Compound	Symmetry	Functional	Result
Cs4OI2	#139	ML-r2SCAN	effective mass of electrons in the (001) plane 0.36 mₑ
YP3O9	#9	ML-HSE06	Δn 0.022
Y8Ru3Au2	#65	ML-r2SCAN	imaginary part of the interband dielectric function at 5 eV 6.66
PbSeO3	#76	ML-r2SCAN	electron polaron mass 1.73 mₑ
Si2Ni3Pt3	#38	ML-r2SCAN	imaginary part of the interband dielectric function at 0.5 eV 51
Li2Gd2Ni3PbO9	#121	ML-r²SCAN+U	effective mass of electrons in the (001) plane 0.51 mₑ
Mn2CoSn	#44	ML-r2SCAN	stiffness matrix element C13 67 GPa
Mg9CdGe2S14	#4	ML-r²SCAN+rVV10	hole density-of-states effective mass 3.28 mₑ
Sr3Al14O24	#8	ML-HSE06	volumetric mass density 3.71 g/cm^3
Li4Sr3Si2N6	Cm	ML-r2SCAN	bulk-to-shear modulus ratio 1.55
Mg2ZnTe2S	#36	ML-r²SCAN+rVV10 shifted to the HSE06 gap	optical birefringence (λ → ∞) 0.031
YRuSi	#129	ML-r2SCAN	longitudinal sound velocity 5.52 km s⁻¹
La2Fe3CuGe4	#115	ML-r2SCAN	volume-normalised absorption cross-section of a small spherical particle in water over 700–1350 nm 5.76 μm²/μm³
V3P3Rh2O18	#2	ML-r2SCAN	phonon free energy Fph(50 K) 88.7 meV atom⁻¹
Ba4Hf2InF19	P-1	ML-r2SCAN	estimated slope of Eg versus the natural logarithm of volume -2.90 eV
Mg13Ag22Hg6PdRh2	P-6	ML-r2SCAN	imaginary part of the interband dielectric function at 2 eV 10.8
Ba2AuN	#166	ML-r²SCAN+rVV10 and r²SCAN	infrared intensity IIR of the strongest IR-active phonon 2802 km/mol
Y2NiTe	#160	ML-r²SCAN+rVV10	longitudinal sound velocity 4.31 km s⁻¹
Nb2O5	C2/c	ML-r²SCAN shifted to the HSE06 gap	constringence 21.8
YRh2O2	#129	ML-r2SCAN	solar absorptance at zero transmittance 49.2 %
Ga5SnRe3O16	#2	ML-r²SCAN+U shifted to the HSE06 gap	ideal solar conversion efficiency of a 0.5 micron thick PV cell without phonon-assisted absorption 23.7 %
K2Zr(IO3)6	#148	ML-r²SCAN shifted to the HSE06 gap	energy at which direct absorption first reaches 1 per micrometre 4.89 eV
YCuFe	#62	ML-r2SCAN	smallest intraband plasma frequency 1.74 eV
H2BrCl	#49	ML-r²SCAN+rVV10	energy separation to the next conduction band 0.31 eV